ML estimates for materials that may not exist (not calculations):

Crystal & Symmetry & System & Functional & Result \\
\hline
Hg2 Mg3 Na1(100) & Pmma & - & ML-RPBE & RPBE-calculated hydrogen adsorption energy ΔE_H* -0.08 eV \\
HfRh2Ag & P4/mmm & (111) surface & an ML model of the study of adsorption in HSE06 (starting from r2SCAN's structures) & hydrogen adsorption energy calculated with the HSE06 hybrid functional -1.06 eV \\
Au1 Ni2 Zn8(010) & C2/m & - & an ML model of the study of adsorption in HSE06 (starting from r2SCAN's structures) & oxygen adsorption energy calculated with the HSE06 hybrid functional 0.49 eV \\
B1 Cr4 Ga1(110) & P4/mcc & - & an ML model of the study of adsorption in HSE06+D4 (starting from r2SCAN's structures) & H adsorption energy (HSE06+D4) -0.90 eV \\
Fe1 Ni2 Sn17 Te22(01-12) & R3 & - & ML-r2SCAN & r²SCAN ΔE$_{ads}$(H) 0.00 eV \\
Al1 Bi11 Ca1(110) & C2/m & - & ML-RPBE & RPBE-calculated hydrogen adsorption energy ΔE_H* 0.23 eV \\
Bi4 Cl1 I3 O4(001) & Amm2 & - & an ML model of the study of adsorption in HSE06 (starting from r2SCAN's structures) & hydrogen adsorption energy calculated with the HSE06 hybrid functional 1.34 eV \\
O2 Zr1(110) & P4$_{2}$/mnm & - & ML-RPBE & RPBE-calculated nitrogen adsorption energy ΔE_N* 2.50 eV \\